Machine-learning estimates, not calculations

Crystal; System; Method; Remark; (+3/+2) level relative to the valence band maximum [eV]
ferroelectric orthorhombic hafnia; Ta–W complex (Ta_Hf–W_Hf); ML-predicted HSE06; shallow levels aren't counted; 2.92